Machine-learning estimates, not calculations

| Compound | Symmetry | Case | Functional | Remark | Result |
|---|---|---|---|---|---|
| HfZrO4 | Pc | nearest-neighbour pair of substitutional B on the Hf site and a single Cu interstitial, an ordered alloy | ML-predicted HSE06 | shallow levels aren't counted | transition level above valence band (+1/0) 2.78 eV |
| silicon | - | nearest-neighbor pair of a beryllium atom at an interstitial site and substitutional tin on the silicon sublattice | ML-estimated HSE06 | shallow levels aren't counted | thermodynamic +2/0 level above the valence band 0.47 eV |
| beta-Ga2O3 | C2/m | sulfur in place of one oxygen atom beside substitutional phosphorus on the oxygen sublattice | ML-estimated HSE06 | shallow levels aren't counted | E(+3/+1) − E_VBM 1.67 eV |
| 4H-SiC | P63mc | S_C substitutional defect next to substitutional S on the C site | estimated HSE06 | shallow levels aren't counted | transition level for +4/+2 relative to the VBM 1.51 eV |